# Output of a DFT surrogate for materials that may not exist (not first-principles results)

La4Ni2Ru (I-42d), (213) surface by ML-DFT-r2SCAN → adsorption energy of O by r2SCAN -2.9 eV
Rh6BSb2 (C2/m), (31-1) surface by an ML model of the study of adsorption in HSE06+D4 (starting from r²SCAN's structures) → adsorption energy of O by HSE06+D4 0.2 eV
pyrite iridium oxide(111) surface by ML-RPBE → adsorption energy of O by RPBE 1.9 eV
Al₂N₃Tc₅(0001) surface (R-3m) by ML-RPBE → adsorption energy of H by RPBE -0.5 eV
C₄Ta₃Ti(100) surface (Pm-3m) by ML-DFT-r2SCAN → adsorption energy of Cl by r2SCAN -1.6 eV
Nb₄O₁₃Y₄(100) surface (F-43m) by ML-RPBE → adsorption energy of Cl by RPBE -2.6 eV
InTaTe₄(010) surface (P2/c) by an ML model of the study of adsorption in HSE06 (starting from r²SCAN's structures) → adsorption energy of OH by HSE06 1.1 eV
Cl₄Cs₂F₂Nb(101) surface (I4/mmm) by ML-RPBE → adsorption energy of N by RPBE 1.8 eV
Pt₂SiTi(041) surface (Cmcm) by ML-DFT-r2SCAN → adsorption energy of H by r2SCAN -0.6 eV
Nb4MoSn2Si (P-1), (010) surface by ML-DFT-r2SCAN → adsorption energy of F by r2SCAN -1.9 eV
Al₂Rh₃S(213) surface (I4/mmm) by ML-DFT-r2SCAN → adsorption energy of H by r2SCAN -0.6 eV
UCo4Al8 (I4/mmm), (101) surface by ML-RPBE → adsorption energy of N by RPBE -1.3 eV
Ag₅AuSe₃(010) surface (P-1) by ML-RPBE → adsorption energy of H by RPBE 0.7 eV
AuIn₂Pd₂(10-11) surface (P-3m1) by ML-RPBE → adsorption energy of CH3 by RPBE 1.1 eV
molybdenum sulfide selenide (MoSeS) (P2₁3), (100)-oriented surface by an ML model of the study of adsorption in HSE06+D4 (starting from r²SCAN's structures) → adsorption energy of O by HSE06+D4 1.2 eV
CuMg₃Rh(100) surface (Cmcm) by an ML model of the study of adsorption in HSE06 (starting from r²SCAN's structures) → adsorption energy of H by HSE06 -0.6 eV